Predictions of a model fitted to DFT for possibly hypothetical materials (not first-principles results).

When an AuPb2 contact on Si(001), with B segregated at the interface is calculated with ML-r2SCAN with HSE06 band edges (remark: this method failed a lab check), the electron barrier is 0.73 eV.